Estimated by a model fitted to DFT

Pt(111) [Fm-3m] grown on Cd(0001) [P63/mmc]; ML-predicted r2SCAN+rVV10; work of separation W_sep: 2.93 J/m2